Neural-network predictions for real and hypothetical materials (not first-principles results).

When Gd5Lu3O12 (space group R-3) (at 300 K) is calculated with ML-r²SCAN, the monoisotopic lattice thermal conductivity is 9.8 W/(m K).
We ran ML-r²SCAN on NaNd(CO3)2 (space group Pmc21) and found that its κL (avg., isotopically pure, 300 K, r2SCAN-BTE) is 1.81 W/(m K).
We ran ML-r²SCAN on AlPSeS3 (space group P-43m) (temperature: 300) and found that its κL (avg., isotopically pure, 300 K, r2SCAN-BTE) is 4.2 W/(m K).
When AlSb7O19 (space group Pc) (temperature: 300) is calculated with ML-r²SCAN, the κL (avg., isotopically pure, 300 K, r2SCAN-BTE) is 14.8 W/(m K).
We ran ML-r2SCAN+rVV10 on GdBi3O6 (space group Pnna) (at 300 K) and found that its monoisotopic lattice thermal conductivity is 1.90 W/(m K).
When Gd6Zr4Ti2O21 (space group Cc) (at 300 K) is calculated with ML-r²SCAN, the monoisotopic lattice thermal conductivity is 2.13 W/(m K).
We ran ML-r²SCAN on Mg2Hf3S8 (space group Pmma) (at 300 K) and found that its monoisotopic lattice thermal conductivity is 5.0 W/(m K).
We ran ML-r²SCAN on zinc tin phosphide (space group I-42d) and found that its κL (avg., isotopically pure, 300 K, r2SCAN-BTE) is 44 W/(m K).
When Al4Zr3O12 (space group C2/m) (temperature: 300) is calculated with ML-r²SCAN, the κL (avg., isotopically pure, 300 K, r2SCAN-BTE) is 10.0 W/(m K).
When Rb2ZrBeSb2Se9 (space group Pc) (at 300 K) is calculated with ML-r2SCAN+rVV10, the monoisotopic lattice thermal conductivity is 0.35 W/(m K).
We ran ML-r2SCAN+rVV10 on Tl2O2ICl (space group P4/nmm) (temperature: 300) and found that its κL (avg., isotopically pure, 300 K, r2SCAN-BTE) is 0.90 W/(m K).
We ran ML-r²SCAN on ZnCd3Ge4S8Cl8 (space group P-1) (temperature: 300) and found that its κL (avg., isotopically pure, 300 K, r2SCAN-BTE) is 0.53 W/(m K).
When AlMo4S8 (space group Pbca) is calculated with ML-r²SCAN, the κL (avg., isotopically pure, 300 K, r2SCAN-BTE) is 12.1 W/(m K).
We ran ML-r²SCAN on Be3SnAs2Te2 (space group P-4m2) (temperature: 300) and found that its κL (avg., isotopically pure, 300 K, r2SCAN-BTE) is 38 W/(m K).
We ran ML-r²SCAN on Ba3ZrTi2O9 (space group P-3m1) (temperature: 300) and found that its κL (avg., isotopically pure, 300 K, r2SCAN-BTE) is 4.5 W/(m K).
When BiAsS3 (space group P1) (temperature: 300) is calculated with ML-r2SCAN+rVV10, the κL (avg., isotopically pure, 300 K, r2SCAN-BTE) is 0.82 W/(m K).